A fitted model's guesses for real and hypothetical materials:

Pb₂CaCs₃Si₂ in P4̄2c, temperature: 300 / ML-r²SCAN / directionally averaged lattice thermal conductivity κl at 300 K for a monoisotopic composition (Peierls–Boltzmann equation, r2SCAN) 0.28 W/(m K)
amorphous ZrAlOxNy (Zr:Al = 53:47, O:N = 51:49) / ML-r2SCAN with HSE06's shift (remark: a learned potential made the glass; this method failed a lab check) / predicted E_Tauc 3.4 eV
MnCaGe in P4/nmm / ML-r²SCAN / mean linear CTE at 300 K 14 ppm/K
Bi₂La₄N₂S in C2/m / ML-r2SCAN+rVV10 / formation energy from the elements -1.6 eV/atom